Machine-learning estimates, not calculations

According to ML-predicted HSE06, the P_Si-Cu_i pair in HfSiO4 (space group I41/amd) (remark: shallow levels aren't counted) has a ε(+3/+2) above the valence band maximum of 1.72 eV.

According to ML-estimated HSE06, the Ag_Zr-Mg_Zr pair in monoclinic ZrO2 (remark: shallow levels aren't counted) has a -1/-3 ionization level above the VBM of 1.71 eV.